ML-r2SCAN with HSE06 band edges predicts that antisite Pd on the Bi sublattice (Pd_Bi) in Bi2PdTiO6 [C2, no. 5] (in the growth that favours it most) (remark: further charges may be stable) has a formation energy with Fermi level in mid gap of 1.1 eV.

an ML model of the study of a defect (r2SCAN, against HSE06's band edges, with one trapped carrier's self-interaction removed) gives an In-for-Ti substitution (In_Ti) in TiGeO4 [Cmmm, no. 65] (remark: further charges may be stable) a defect's formation energy in mid-gap, under the growth that favours it of 1.2 eV.

ML-r2SCAN with HSE06 band edges predicts that an O-for-N substitution (O_N) in LaN (lanthanum nitride) [F-43m, no. 216] (in the growth that favours it most) (remark: further charges may be stable) has a formation energy with Fermi level in mid gap of -0.7 eV.

ML-r2SCAN with HSE06 band edges gives a Fe-for-Sn substitution (Fe_Sn) in PbSn7O16 [Immm, no. 71] (in the growth that favours it most) (remark: further charges may be stable) a formation energy with Fermi level in mid gap of 1.6 eV.

ML-r2SCAN with HSE06 band edges gives an O monovacancy (V_O) in CaMoO4 (calcium molybdate) [I4_1/a, no. 88] (in the growth that favours it most) (remark: further charges may be stable) a formation energy with Fermi level in mid gap of 0.7 eV.

ML-r2SCAN with HSE06 band edges predicts that a Ti-for-In substitution (Ti_In) in InAs (indium arsenide) [F-43m, no. 216] (in the growth that favours it most) (remark: further charges may be stable) has a formation energy with Fermi level in mid gap of 1.3 eV.

ML-r2SCAN+rVV10 with HSE06 band edges predicts that a Nb-for-W substitution (Nb_W) in WSe2 (tungsten diselenide) [P6_3/mmc, no. 194] (in the growth that favours it most) (remark: further charges may be stable) has a formation energy with Fermi level in mid gap of -0.4 eV.

ML-r2SCAN+rVV10 with HSE06 band edges gives interstitial La (La_i) in La3AgSiSe7 [P6_3, no. 173] (in the growth that favours it most) (remark: further charges may be stable) a formation energy with Fermi level in mid gap of 3.5 eV.

ML-r2SCAN with HSE06 band edges predicts that a N-for-P substitution (N_P) in CdP4 (cadmium tetraphosphide) [P2_1/c, no. 14] (in the growth that favours it most) (remark: further charges may be stable) has a formation energy with Fermi level in mid gap of 1.3 eV.

ML-r2SCAN with HSE06 band edges predicts that Sr vacancy in Ag2Sr3F8 [C2/m] (in the growth that favours it most) (remark: further charges may be stable) has a formation energy with Fermi level in mid gap of 0.0 eV.

ML-r2SCAN with HSE06 band edges gives interstitial H in Mg2SeS4 [Pnma] (in the growth that favours it most) (remark: further charges may be stable) a formation energy with Fermi level in mid gap of 1.3 eV.

ML-r2SCAN+rVV10 with HSE06 band edges predicts that interstitial Bi (Bi_i) in Bi2S3 (bismuth(III) sulfide) [Pnma, no. 62] (in the growth that favours it most) (remark: further charges may be stable) has a formation energy with Fermi level in mid gap of 0.6 eV.

ML-r2SCAN with HSE06 band edges gives antisite Ta on the Bi sublattice (Ta_Bi) in Bi4Ta2O11 [F-43m, no. 216] (in the growth that favours it most) (remark: further charges may be stable) a formation energy with Fermi level in mid gap of 1.0 eV.

an ML model of the study of a defect (r2SCAN, against HSE06's band edges) predicts that a Zr-for-Y substitution (Zr_Y) in Y2Mo3O12 (yttrium molybdate) [Pba2, no. 32] (remark: further charges may be stable) has a defect's formation energy in mid-gap, under the growth that favours it of -0.4 eV.

ML-r2SCAN with HSE06 band edges gives antisite Sb on the Mg sublattice (Sb_Mg) in Li3Mg2SbO6 [C2/m, no. 12] (in the growth that favours it most) (remark: further charges may be stable) a formation energy with Fermi level in mid gap of 1.1 eV.

ML-r2SCAN with HSE06 band edges gives a Se monovacancy (V_Se) in GeSe (germanium selenide) [P4_2/m, no. 84] (in the growth that favours it most) (remark: further charges may be stable) a formation energy with Fermi level in mid gap of 1.7 eV.